Surrogate-model predictions

compound & functional & remark & work of separation [J/m²] \\
\hline
P-3m1 Ti2O(0001) on P6/mmm TaB2(10-11) & ML-r²SCAN+rVV10 & - & 4.65 \\
I4/mmm ZrH2(101) on P63/mmc Ti3Al(20-21) & ML-r²SCAN+rVV10 & - & 2.91 \\
Au(100)/tetragonal HfO$_{2}$(100) junction & ML-r²SCAN+rVV10 & this method failed a lab check: work of separation & 0.98 \\
CuAl(10$\bar{1}$)/ScNi$_{2}$(111) junction & ML-r²SCAN+rVV10 & - & 3.71 \\